Estimated by a model fitted to DFT

Formula, Method, Remark, Work of separation [J/m²]
calcium hexaboride-type lanthanum hexaboride (111) covered by CuPd(110), surrogate r2SCAN+rVV10, "this method has passed no lab check, and failed one on pairs that react", 2.36
ruthenium dioxide (110) [P42/mnm]/InGaSb2(112) [P-4m2] [zincblende (110)] interface, surrogate r2SCAN+rVV10, this method failed a lab check: work of separation, 1.41
lead titanate (100) [P4mm]/potassium triselenide (110) [Cmc21] interface, surrogate r2SCAN+rVV10, -, 0.52
zinc tungstate (110) [P2/c]/potassium telluride (111) [Fm-3m] interface, surrogate r2SCAN+rVV10, -, 0.5
terbium(0001) [P63/mmc]/CaTi2O4(021) [Cmcm] interface, surrogate r2SCAN+rVV10, -, 3.21
magnesium cyanamide (01-12) [R-3m]/cadmium metaarsenate (10-11) [P-31m] interface, surrogate r2SCAN+rVV10, -, 1.01
rhenium(0001) [P63/mmc]/indium monosulfide (100) [Pnnm] interface, surrogate r2SCAN+rVV10, this method failed a lab check: work of separation, 1.79
P63/mcm Zr5Si3(10-10) on Fm-3m MgSe(100), surrogate r2SCAN+rVV10, this method failed a lab check: work of separation, 1.79
yttrium dihydride (110) [Fm-3m]/titanium monosilicide (110) [Pnma] interface, surrogate r2SCAN+rVV10, -, 2.06
indium phosphate (010) [Cmcm]/Ba2HfS4(110) [I4/mmm] interface, surrogate r2SCAN+rVV10, -, 1.04
tantalum nitride (11-20) [P-6m2]/NbGa3(101) [I4/mmm] interface, surrogate r2SCAN+rVV10, -, 3.28
Nb4O5(101) [P42/nmc]/sodium yttrium sulfide (0001) [R-3m] interface, surrogate r2SCAN+rVV10, this method failed a lab check: work of separation, 1.26
Hf2Ge(211) [I4/mcm]/yttrium dihydride (110) [Fm-3m] interface, surrogate r2SCAN+rVV10, -, 1.82
Ti4O5(101) [I4/m]/RbLaO2(0001) [R-3m] interface, surrogate r2SCAN+rVV10, this method failed a lab check: work of separation, 0.43
Fm-3m LaTe(100) on P63/mmc Tl(0001), surrogate r2SCAN+rVV10, -, 0.87
ditellurium pentoxide (10-1) [P21]/KTbS2(0001) [R-3m] interface, surrogate r2SCAN+rVV10, -, 0.47
nickel nitride (10-11) [P6322]/ferric oxide (0001) [R-3c] interface, surrogate r2SCAN+rVV10, this method failed a lab check: work of separation, 2.53
tantalum monoboride (010) [Cmcm]/Ti2GaC(0001) [P63/mmc] interface, surrogate r2SCAN+rVV10, -, 5.42
dimolybdenum carbide (010) [Pbcn]/magnesium metavanadate (001) [C2/m] interface, surrogate r2SCAN+rVV10, this method failed a lab check: work of separation, 1.98
Ti6Ge5(010) [Ibam]/RbTmO2(10-14) [R-3m] interface, surrogate r2SCAN+rVV10, this method failed a lab check: work of separation, 1.42
niobium diboride (10-11) [P6/mmm]/molybdenum phosphide (10-10) [P-6m2] interface, surrogate r2SCAN+rVV10, -, 2.17
Pm-3m FeNi3(111) on Pca21 PtGeSe(100), surrogate r2SCAN+rVV10, this method failed a lab check: work of separation, 2.56
sodium(110) [Im-3m]/indium tantalate (110) [P2/c] interface, surrogate r2SCAN+rVV10, this method failed a lab check: work of separation, 2.13
strontium titanate (110) [Pm-3m]/calcium stannate (10-14) [R-3] interface, surrogate r2SCAN+rVV10, -, 1.93
Im-3m Nb(110) on Fd-3m LaPt2(111), surrogate r2SCAN+rVV10, -, 3.23
TbHg(110) [Pm-3m]/boron phosphide (110) [F-43m] interface, surrogate r2SCAN+rVV10, this method failed a lab check: work of separation, 2.38
iron(100) [Im-3m]/Ti5Si4(001) [P41212] interface, surrogate r2SCAN+rVV10, -, 4.21
LuIr2(100) [Fd-3m]/BaMg2P2(0001) [P-3m1] interface, surrogate r2SCAN+rVV10, this method failed a lab check: work of separation, 2.27
C2/m CuNbO3(110) on Pnma YF3(010), surrogate r2SCAN+rVV10, -, 0.77
NbIr3(110) [Pm-3m]/gold(110) [Fm-3m] interface, surrogate r2SCAN+rVV10, -, 3.5
iridium(110) [Fm-3m]/arsenic(0001) [R-3m] interface, surrogate r2SCAN+rVV10, -, 2.32
P4/nmm ThOTe(001) on I-42d AgGaS2(101), surrogate r2SCAN+rVV10, -, 0.3